ML-r2SCAN meta-GGA gives Bi2 Cd1 O4 in C2/m, #12 (remark: without LO-TO splitting) a top optical phonon of 563 cm⁻¹.
ML-r2SCAN meta-GGA predicts that As1 O10 P1 Sb1 Ta1 in C2/c, #15 (remark: without LO-TO splitting) has a top optical phonon of 1111 cm⁻¹.
ML-r2SCAN+rVV10 predicts that Cl1 Er1 S1 in Pmmn, #59 (remark: without LO-TO splitting) has a top optical phonon of 325 cm⁻¹.
ML-r2SCAN+rVV10 gives Cr3 Na4 Np1 S8 in R-3m, #166 (remark: without LO-TO splitting) a top optical phonon of 339 cm⁻¹.
ML-r2SCAN+rVV10 predicts that Ba4 Se1 Te3 in Pmmm, #47 (remark: without LO-TO splitting) has a top optical phonon of 127 cm⁻¹.
ML-r2SCAN+U predicts that Ge1 O3 Sn1 in R-3, #148 (remark: without LO-TO splitting) has a top optical phonon of 724 cm⁻¹.
ML-r2SCAN+rVV10 predicts that Ag2 Sc1 Se4 Y1 in P1, #1 (remark: without LO-TO splitting) has a top optical phonon of 242 cm⁻¹.
ML-r2SCAN meta-GGA predicts that As2 Li1 O7 Sc1 in C2, #5 (remark: without LO-TO splitting) has a top optical phonon of 938 cm⁻¹.
ML-r2SCAN meta-GGA predicts that Be1 P2 Si1 in Pmc2<sub>1</sub>, #26 (remark: without LO-TO splitting) has a top optical phonon of 622 cm⁻¹.
ML-r2SCAN meta-GGA predicts that Cs1 O8 Se1 W2 in P-1, #2 (remark: without LO-TO splitting) has a top optical phonon of 965 cm⁻¹.
ML-r2SCAN+rVV10 predicts that Bi1 Cl2 Ga1 H4 in P1, #1 (remark: without LO-TO splitting) has a top optical phonon of 2193 cm⁻¹.
ML-r2SCAN meta-GGA gives Gd1 I6 Li3 in C2/m, #12 (remark: without LO-TO splitting) a top optical phonon of 241 cm⁻¹.
ML-r2SCAN+rVV10 gives Hf3 S8 Ti1 in Cc, #9 (remark: without LO-TO splitting) a top optical phonon of 364 cm⁻¹.
ML-r2SCANh gives BaAl2S4 in Fddd (remark: without LO-TO splitting) a top optical phonon of 519 cm⁻¹.
ML-r2SCAN meta-GGA gives Mn1 Nd1 Sb1 Te1 in P4/nmm, #129 (remark: without LO-TO splitting) a top optical phonon of 198 cm⁻¹.
ML-r2SCAN meta-GGA gives Ba1 Ge5 N7 O2 Y1 in P1, #1 (remark: without LO-TO splitting) a top optical phonon of 919 cm⁻¹.
ML-r2SCAN meta-GGA predicts that Nd4O4Se3 in Amm2 (remark: without LO-TO splitting) has a top optical phonon of 492 cm⁻¹.
ML-r2SCAN meta-GGA gives Ba3 Ca1 O12 Sn4 in Pmmm, #47 (remark: without LO-TO splitting) a top optical phonon of 763 cm⁻¹.
ML-r2SCAN meta-GGA predicts that Cd1 Mg1 S1 Te1 in P-31m, #162 (remark: without LO-TO splitting) has a top optical phonon of 304 cm⁻¹.
ML-r2SCAN meta-GGA gives Br1 Cr2 O4 Pr1 in P4/mmm, #123 (remark: without LO-TO splitting) a top optical phonon of 668 cm⁻¹.
ML-r2SCAN meta-GGA predicts that B2 Ir5 Y3 in P4/mbm, #127 (remark: without LO-TO splitting) has a top optical phonon of 608 cm⁻¹.
ML-r2SCAN meta-GGA gives Cr5 Li1 Se8 in F-43m, #216 (remark: without LO-TO splitting) a top optical phonon of 312 cm⁻¹.
ML-r2SCAN meta-GGA gives O5 Sn1 Ti2 in I4mm, #107 (remark: without LO-TO splitting) a top optical phonon of 815 cm⁻¹.
ML-r2SCAN+U gives Rb3V2NiF11 in R3m (remark: without LO-TO splitting) a top optical phonon of 604 cm⁻¹.
ML-r2SCAN meta-GGA predicts that BaSr(CO3)2 in P21/m (remark: without LO-TO splitting) has a top optical phonon of 1520 cm⁻¹.
ML-r2SCAN+rVV10 predicts that ReSe2F3 in P31m (remark: without LO-TO splitting) has a top optical phonon of 572 cm⁻¹.
ML-r2SCAN meta-GGA gives Be1 Fe1 Si1 in I4mm, #107 (remark: without LO-TO splitting) a top optical phonon of 631 cm⁻¹.
ML-r2SCAN meta-GGA predicts that HfGeSe3 in R3m (remark: without LO-TO splitting) has a top optical phonon of 224 cm⁻¹.
ML-r2SCAN+rVV10 predicts that K3USn2Se6 in C2/m (remark: without LO-TO splitting) has a top optical phonon of 207 cm⁻¹.
ML-r2SCAN+rVV10 predicts that Pb(ClO<sub>3</sub>)<sub>2</sub>·2H<sub>2</sub>O in P2<sub>1</sub>/c, #14 (remark: without LO-TO splitting) has a top optical phonon of 3769 cm⁻¹.
ML-r2SCAN+U+rVV10 predicts that SrMo2O4 in C2/c (remark: without LO-TO splitting) has a top optical phonon of 611 cm⁻¹.
ML-r2SCAN+rVV10 gives Cr9 La4 Pd8 in Pm-3n, #223 (remark: without LO-TO splitting) a top optical phonon of 243 cm⁻¹.